Estimated by a model fitted to DFT

The complex formed by a Nb-for-Hf substitution and an In-for-Hf substitution in monoclinic hafnium(IV) oxide was studied in ML-HSE06 hybrid DFT (remark: shallow levels aren't counted), where its transition level above valence band (+1/0) equals 0.35 eV. The complex formed by the Li interstitial and a Ga-for-O substitution in alpha-aluminum(III) oxide in #167 was studied in surrogate HSE06 hybrid DFT (remark: shallow levels aren't counted), where its transition level above valence band (0/-1) equals 5.75 eV.